Estimates for ideal, clean interfaces

Formula; Method; Remark; Work of interfacial separation [J/m2]
fcc Ni(110)/orthorhombic CrB(021) interface; ML-estimated r²SCAN+rVV10; -; 5.82
delafossite PtCoO2(0001)/perovskite Ti3AlC(111) interface; ML-estimated r²SCAN+rVV10; -; 7.23
hexagonal WC(10-11)/tetragonal Sr3Ti2O7(001) interface; ML-estimated r²SCAN+rVV10; this method failed a lab check: work of separation; 2.23
tetragonal CuAu(110)/cubic Ca(100) interface; ML-estimated r²SCAN+rVV10; -; 2.33
tetragonal YSi2(103)/tetragonal CaHCl(001) interface; ML-estimated r²SCAN+rVV10; this method failed a lab check: work of separation; 0.26
P63/mmc Co(10-10) on P4/nmm LaCuOSe(102); ML-estimated r²SCAN+rVV10; this method failed a lab check: work of separation; 1.46
bcc Nb(100)/cubic Nb3Al2C(100) interface; ML-estimated r²SCAN+rVV10; -; 4.59
cubic ScS(100)/cubic ZnGa2O4(100) interface; ML-estimated r²SCAN+rVV10; this method failed a lab check: work of separation; 2.25
tetragonal Sn(110)/orthorhombic SrH2(011) interface; ML-estimated r²SCAN+rVV10; this method failed a lab check: work of separation; 0.8
hexagonal HfB2(11-20)/orthorhombic PtSi(101) interface; ML-estimated r²SCAN+rVV10; -; 3.83
bcc Ra(110)/tetragonal CuMnAs(001) interface; ML-estimated r²SCAN+rVV10; -; 1.87
rock-salt TbAs(100)/tetragonal W2B(211) interface; ML-estimated r²SCAN+rVV10; -; 2.56